Machine-learning estimates for known or invented materials (not first-principles results)

* BaInAuSe3 (Cmcm): ML-r2SCAN+rVV10 F_vib including zero-point energy at 600 K -239 meV per atom
* Zr6IrSe2 (P-62m): ML-DFT (r2SCAN) F_vib including zero-point energy at 600 K -167 meV per atom
* C14H24Cl12MnO8In6 (#225): ML-r2SCAN+rVV10 F_vib including zero-point energy at 600 K 64 meV per atom
* Ce2AlGe6 (C2/m): ML-DFT (r2SCAN) F_vib including zero-point energy at 600 K -170 meV per atom